Q: What does ML-r2SCAN give for CrAlZnSe₄ (Imma) (remark: without LO-TO splitting)?
A: The highest Γ-point phonon frequency is 332 cm⁻¹.

Task: estimate the ML-r2SCANh result for PbAgTlAs₂O₅ (P1̄) (remark: without LO-TO splitting).
Answer: highest Γ-point phonon frequency 758 cm⁻¹